Estimates for ideal, clean interfaces

HfB₂(10-11) on top of HfSi(110) by ML-estimated r2SCAN+rVV10 → ideal work of separation 2.94 J m⁻²
Sr(0001) on top of Ti₃Al(0001) by ML-estimated r2SCAN+rVV10 → ideal work of separation 1.89 J m⁻²
MoGe₂(001) on top of B₆As(01-12) by ML-estimated r2SCAN+rVV10 (remark: this method failed a lab check: work of separation) → ideal work of separation 2.5 J m⁻²
VB(001) on top of SrAs(10-10) by ML-estimated r2SCAN+rVV10 (remark: this method failed a lab check: work of separation) → ideal work of separation 2.19 J m⁻²
Cu(111) on top of ScRh₃(100) by ML-estimated r2SCAN+rVV10 → ideal work of separation 3.82 J m⁻²
LaCu₂(10-11) on top of Li₂Te(111) by ML-estimated r2SCAN+rVV10 (remark: this method failed a lab check: work of separation) → ideal work of separation 0.8 J m⁻²
Pd-terminated delafossite-type PdCoO₂(0001)–Li(110) interface by ML-estimated r2SCAN+rVV10 (remark: this method has passed no lab check, and failed one on pairs that react) → ideal work of separation 3.11 J m⁻²
cuprite-type Cu₂O(111)–Ta(110) interface by ML-estimated r2SCAN+rVV10 (remark: this method failed a lab check: a work of adhesion's change between two substrates) → ideal work of separation 3.61 J m⁻²
Ti(10-10) on top of Pt₅Se₄(001) by ML-estimated r2SCAN+rVV10 → ideal work of separation 3.65 J m⁻²
MgSe₂(110) on top of CdZnTe₂(100) [zincblende (110)] by ML-estimated r2SCAN+rVV10 → ideal work of separation 0.83 J m⁻²
Li(111) on top of VFeSb(100) by ML-estimated r2SCAN+rVV10 (remark: this method failed a lab check: work of separation) → ideal work of separation 1.93 J m⁻²
CaTiO₃(001) on top of rhombohedral LaAlO₃(11-20) by ML-estimated r2SCAN+rVV10 → ideal work of separation 3.41 J m⁻²
CuAu(101) on RuO2(100) (rutile structure) by ML-estimated r2SCAN+rVV10 (remark: this method has passed no lab check, and failed one on pairs that react) → ideal work of separation 1.44 J m⁻²
TiN(100) on top of Ir₃Si₄(100) by ML-estimated r2SCAN+rVV10 → ideal work of separation 2.09 J m⁻²
SnNb₂O₆(100) on top of AlN(11-20) by ML-estimated r2SCAN+rVV10 → ideal work of separation 1.23 J m⁻²
Li(100) on top of cubic HfO₂(110) by ML-estimated r2SCAN+rVV10 (remark: this method failed a lab check: work of separation) → ideal work of separation 1.62 J m⁻²
Cr(110) on top of InTaO₄(110) by ML-estimated r2SCAN+rVV10 (remark: this method failed a lab check: work of separation) → ideal work of separation 2.4 J m⁻²
Pnma Ru2Si(100) on Fm-3m Pb(110) by ML-estimated r2SCAN+rVV10 → ideal work of separation 2.67 J m⁻²
AuSn₄(110) on top of CaCl₂(100) by ML-estimated r2SCAN+rVV10 (remark: this method failed a lab check: work of separation) → ideal work of separation 0.23 J m⁻²
K₂PdCl₆(111) on top of HgF₂(111) by ML-estimated r2SCAN+rVV10 → ideal work of separation 0.44 J m⁻²
ScAl₃(110) on top of LaMg(110) by ML-estimated r2SCAN+rVV10 → ideal work of separation 2.45 J m⁻²
Fm-3m LaBi(100) on Pnma LaBO3(101) by ML-estimated r2SCAN+rVV10 (remark: this method failed a lab check: work of separation) → ideal work of separation 0.66 J m⁻²
RbTmS₂(10-14) on top of SrMg₂As₂(0001) by ML-estimated r2SCAN+rVV10 → ideal work of separation 0.78 J m⁻²
Ni₃N(11-21) on top of As₂Te₃(001) by ML-estimated r2SCAN+rVV10 (remark: this method failed a lab check: work of separation) → ideal work of separation 1.88 J m⁻²
Fm-3m LaTe(100) on Pnma Ba3GeO(010) by ML-estimated r2SCAN+rVV10 (remark: this method failed a lab check: work of separation) → ideal work of separation 0.64 J m⁻²
Rh(110) on top of PbSe(110) by ML-estimated r2SCAN+rVV10 (remark: this method failed a lab check: work of separation) → ideal work of separation 2.03 J m⁻²
GaSb(100) on top of Ca₂PI(10-14) by ML-estimated r2SCAN+rVV10 → ideal work of separation 0.95 J m⁻²
YAg(100) on top of Nb(110) by ML-estimated r2SCAN+rVV10 → ideal work of separation 2.84 J m⁻²
PtSi(011) on top of In(101) by ML-estimated r2SCAN+rVV10 → ideal work of separation 1.63 J m⁻²
Pbcn Rh2O3(100) on I41/a CaZnF4(001) by ML-estimated r2SCAN+rVV10 → ideal work of separation 1.69 J m⁻²
Ta-terminated TaN(10−11) (tungsten carbide type)–Li(110) interface by ML-estimated r2SCAN+rVV10 (remark: this method has passed no lab check, and failed one on pairs that react) → ideal work of separation 2.13 J m⁻²
Cu₆Sn₅(110) on top of hexagonal MoS₂(0001) by ML-estimated r2SCAN+rVV10 (remark: this method failed a lab check: work of separation) → ideal work of separation 0.6 J m⁻²